Estimates, from a fitted model

Ho₅(SnSb)₂ / ML-estimated lattice thermal conductivity / 2.8 W/m·K
Actually the ML-estimated lattice thermal conductivity of ZrRuO₄ is 12 W/(m K).